Machine-learned estimates follow: all values approximate what the named method would give, and none is a calculation or measurement. Some random noise has been added.

According to surrogate r2SCAN, the segregation energy per atom (most stable interface position minus a position inside the semiconductor) for the Pt_i defect at the boundary between Si(110) and a film of Nb (remark: an idealized interface) equals -2.8 eV.
When monolayer WSe2 with the Zn adatom sitting right next to the P-on-Se substitution (remark: all defects neutral) is treated with surrogate HSE06, the pair binding energy is 2.1 eV.
Checked the surrogate r2SCAN best-site segregation energy (interface minus semiconductor interior) for the Sc_i defect at the buried interface of Mo3Ga (relaxed from COD 4003990)-covered Si(111) (remark: an idealized interface) and got -2.5 eV.
Surrogate r2SCAN relaxed film-substrate work of separation for Pt(001) on SrMoO4(112) (scheelite structure) with an amount of F equivalent to 1 ML trapped beneath the film (remark: not checked against measurements): about 0.9 J/m2.
In surrogate HSE06, the interstitial-to-cluster binding energy associated with a single Ag interstitial added to the dopant-decorated vacancy SeV in Si (remark: all defects neutral) is about 4.17 eV.
For a system consisting of the Cu(001)-on-rutile-type SnO2(110) interface carrying S at an areal density of 14.0 nm^-2 (remark: not checked against measurements), the surrogate r2SCAN relaxed adhesion energy (work per area to split the interface, minimized over which surface keeps the impurity) is 0.2 J/m².
As for one Pd atom in an interstitial position at the interface between W and Ge(111) (remark: an idealized interface), the dopant segregation energy (positive if the dopant prefers the semiconductor interior to every interface site) with surrogate r2SCAN comes out at about -1.7 eV.
At the surrogate HSE06 level, the interstitial detachment energy (cost of moving the added interstitial far from the cluster, all species neutral) for interstitial Ag bound to the dopant-decorated vacancy Sb3V in Si (Fd-3m) is 2.5 eV.
For reference, the surrogate HSE06 defect binding energy (pair and separate parts all uncharged, positive means bound) for the Sb_O substitutional defect and a single Se atom replacing O in adjacent positions in the MgO (Fm-3m) lattice is 0.6 eV.
The defect binding energy (pair and separate parts all uncharged, positive means bound) obtained with surrogate HSE06 for the Al-on-Ge substitution with one Sn atom in place of a host Si atom as its nearest neighbour in SiGe is 0.13 eV.
This section concerns Ge (Fd-3m) with C on the Ge sublattice sitting right next to Al occupying one Ge site, whose pairing energy (isolated neutral defects minus neutral pair, positive if bound) in surrogate HSE06 is about 0.9 eV.
For an empty Mo lattice site in MoS2 (P63/mmc) after capturing the Fe interstitial (remark: all defects neutral), the pair binding energy at the surrogate HSE06 level of theory is about 4.1 eV.
Surrogate r2SCAN | the Au3Cu (relaxed from COD 1510492)/Si(001) heterointerface hosting a single C interstitial (remark: an idealized interface) | segregation energy (best interface site versus semiconductor bulk, negative values favour pile-up) | -0.6 eV
In this work, the defect-pair binding energy (all species neutral, positive for attraction) for wurtzite ZnO containing the La_Zn substitutional defect and N on the O sublattice as nearest neighbours at the surrogate HSE06 level is about 2.0 eV.
In the case of Ta3Sn on Si(110) with interstitial Ni at the interface (remark: an idealized interface), the interfacial segregation energy from surrogate r2SCAN is -2.40 eV.
